Machine-learning estimates, not calculations

## Cmcm Hf3AlN(010)/P6_3/mmc MoSe2(0001)
ML-estimated r2SCAN+rVV10 results
remark: this method failed a lab check: work of separation
separation work: 1.73 J/m²

## Im-3m W(110) on P4/mbm Nb3B2(110)
ML-estimated r2SCAN+rVV10 results
separation work: 7.04 J/m²

## Cmcm Zr3AlN(010)/P-3m1 Sc2C(0001)
ML-estimated r2SCAN+rVV10 results
separation work: 2.76 J/m²

## V(110) on top of SnO2(100)
ML-estimated r2SCAN+rVV10 results
remark: this method failed a lab check: a work of adhesion's change between two substrates
ideal work of separation (W_sep): 5.22 J/m²

## P2_13 PtAl(111)/4H SiC(10-10)
ML-estimated r2SCAN+rVV10 results
remark: this method failed a lab check: work of separation
separation work: 3.37 J/m²

## P63/mmc LaSeF(10-10) on Fm-3m CaSe(100)
ML-estimated r2SCAN+rVV10 results
separation work: 0.68 J/m²

## Pnma ZrGe(001)/Fm-3m VN(100)
ML-estimated r2SCAN+rVV10 results
separation work: 1.69 J/m²

## Fm-3m NaI(100) on Pmc21 AlGaN2(010) [wurtzite (10-10)]
ML-estimated r2SCAN+rVV10 results
separation work: 0.43 J/m²

## Ag(111) on top of Mo2N(100)
ML-estimated r2SCAN+rVV10 results
remark: this method has passed no lab check, and failed one on pairs that react
ideal work of separation (W_sep): 2.25 J/m²

## Cmc2_1 MoP2(111)/Fm-3m Ca(110)
ML-estimated r2SCAN+rVV10 results
separation work: 2.08 J/m²

## Ccce AuSn4(010)/Pm-3m Na3OCl(100)
ML-estimated r2SCAN+rVV10 results
remark: this method failed a lab check: work of separation
separation work: 1.01 J/m²

## CuAu(101) on top of Mo2N(101)
ML-estimated r2SCAN+rVV10 results
remark: this method has passed no lab check, and failed one on pairs that react
ideal work of separation (W_sep): 2.68 J/m²

## Fm-3m Th(100)/Pm-3m YMg(100)
ML-estimated r2SCAN+rVV10 results
separation work: 1.78 J/m²

## P4mm BaTiO3(210)/I4/mcm CsN3(110)
ML-estimated r2SCAN+rVV10 results
separation work: 0.82 J/m²

## P6_3mc AlN(11-20)/Cmc2_1 Si2N2O(110)
ML-estimated r2SCAN+rVV10 results
separation work: 3.61 J/m²

## R-3m CsICl2(10-11)/Pn-3m Cu2O(110)
ML-estimated r2SCAN+rVV10 results
separation work: 1.24 J/m²

## Cmcm ZrSi(010)/F-43m CuI(100)
ML-estimated r2SCAN+rVV10 results
remark: this method failed a lab check: work of separation
separation work: 0.78 J/m²

## P4/nmm CuMnAs(001)/I4mm Pb2ZrTiO6(110) [perovskite (100)]
ML-estimated r2SCAN+rVV10 results
remark: this method failed a lab check: work of separation
separation work: 1.46 J/m²

## Cmmm Ta5B6(111) on Fm-3m Ag(100)
ML-estimated r2SCAN+rVV10 results
separation work: 2.46 J/m²

## Fm-3m Na2O(111)/P-6m2 GaSe(0001)
ML-estimated r2SCAN+rVV10 results
separation work: 0.29 J/m²

## P4/mmm MnPt(001)/Fdd2 Y3Ge5(001)
ML-estimated r2SCAN+rVV10 results
separation work: 3.36 J/m²

## I4_1md NbAs(001)/Pnma NaMgF3(101)
ML-estimated r2SCAN+rVV10 results
remark: this method failed a lab check: work of separation
separation work: 0.97 J/m²

## I4/mmm NbGa3(112)/Pm-3m YbIn(110)
ML-estimated r2SCAN+rVV10 results
separation work: 2.16 J/m²

## Be(0001) on top of Pd2Si(0001)
ML-estimated r2SCAN+rVV10 results
remark: this method has passed no lab check, and failed one on pairs that react
ideal work of separation (W_sep): 2.91 J/m²

## Cmce CoGe2(111)/Pnma Cr3C2(100)
ML-estimated r2SCAN+rVV10 results
separation work: 3.6 J/m²

## P4_2/mnm Ti2N(110)/Pm-3m LaMg(100)
ML-estimated r2SCAN+rVV10 results
separation work: 2.16 J/m²

## I4/mmm In(001)/R-3m Bi(0001)
ML-estimated r2SCAN+rVV10 results
separation work: 0.55 J/m²

## Ce(001) on top of N-terminated tungsten carbide-type TaN(0001)
ML-estimated r2SCAN+rVV10 results
remark: this method has passed no lab check, and failed one on pairs that react
ideal work of separation (W_sep): 5.66 J/m²

## I4/mcm Fe2B(101)/Fm-3m PaAs(100)
ML-estimated r2SCAN+rVV10 results
separation work: 3.45 J/m²

## Pm-3m BaMoO3(110)/Pnma LaFeO3(100)
ML-estimated r2SCAN+rVV10 results
remark: this method failed a lab check: work of separation
separation work: 3.01 J/m²

## I4/mmm Ba2SnO4(001)/Fddd RuAl2(111)
ML-estimated r2SCAN+rVV10 results
separation work: 1.05 J/m²

## Fm-3m TiN(100)/F-43m SiC(100)
ML-estimated r2SCAN+rVV10 results
remark: this method failed a lab check: work of separation
separation work: 3.03 J/m²